# Values estimated by a neural network for known or invented materials

Task: estimate the ML-r²SCAN+rVV10 result for a neutral N monovacancy (V(N)) in AgNTe2 (#65).
Answer: total magnetic moment difference (cell with one vacancy minus perfect cell) 0.215 μ_B

Q: What does ML-r²SCAN+rVV10 give for a neutral Zn monovacancy (V(Zn)) in Zn3Pb7Au3Pt7Zr4Sc3Th3 (#160)?
A: The total magnetic moment difference (cell with one vacancy minus perfect cell) is 0.000 μ_B.

Q: What does ML-DFT (r2SCAN) give for a neutral O monovacancy (V(O)) in CuGaAlO4H (#31)?
A: The total magnetic moment difference (cell with one vacancy minus perfect cell) is 0.002 μ_B.

Q: What does ML-DFT (r2SCAN) give for a neutral Ga monovacancy (V(Ga)) in Ga8Y9B12 (#164)?
A: The total magnetic moment difference (cell with one vacancy minus perfect cell) is -0.001 μ_B.

Task: estimate the ML-DFT (r2SCAN) result for a neutral vanadium monovacancy (v(V)) in IrNiV (#74).
Answer: total magnetic moment difference (cell with one vacancy minus perfect cell) -0.003 μ_B

Q: What does ML-DFT (r2SCAN) give for a neutral N monovacancy (V(N)) in Ga4CsCN3 (#194)?
A: The total magnetic moment difference (cell with one vacancy minus perfect cell) is 0.442 μ_B.

Q: What does ML-DFT (r2SCAN) give for a neutral Au monovacancy (V(Au)) in BiHg2AuS4 (#3)?
A: The total magnetic moment difference (cell with one vacancy minus perfect cell) is 0.019 μ_B.

Q: What does ML-DFT (r2SCAN) give for a neutral Al vacancy in SrZn6Al4 (P-6m2)?
A: The total magnetic moment difference (cell with one vacancy minus perfect cell) is 0.002 μ_B.

Q: What does ML-r²SCAN+rVV10 give for a neutral Te monovacancy (V(Te)) in CdCs4Te2 (#123)?
A: The total magnetic moment difference (cell with one vacancy minus perfect cell) is 0.003 μ_B.

Task: estimate the ML-r²SCAN+rVV10 result for a neutral Te monovacancy (V(Te)) in MnNa6Te4 (#186).
Answer: total magnetic moment difference (cell with one vacancy minus perfect cell) 0.001 μ_B

Q: What does ML-DFT (r2SCAN) give for a neutral N vacancy in Mn6Ni3GaN2 (P21)?
A: The total magnetic moment difference (cell with one vacancy minus perfect cell) is 0.396 μ_B.

Task: estimate the ML-DFT (r2SCAN) result for a neutral Sn monovacancy (V(Sn)) in SnPtEr (#189) (remark: 4f moments left out).
Answer: total magnetic moment difference (cell with one vacancy minus perfect cell) -0.002 μ_B